Machine-learning estimates, not calculations

orthorhombic ZrPtGe (001) on a rhombohedral RbHoO2 (10-11) substrate / ML-r²SCAN+rVV10 (remark: this method failed a lab check: work of separation) / ideal work of separation 1 J/m²
hexagonal HfB2 (10-11) on a cubic ZrMo2 (110) substrate / ML-r²SCAN+rVV10 / ideal work of separation 4.5 J/m²